Estimates for ideal, clean interfaces

estimated r²SCAN+rVV10 run on film of body-centered tetragonal indium (001) on hexagonal magnesium (10-11) finished: separation work = 1.28 J/m^2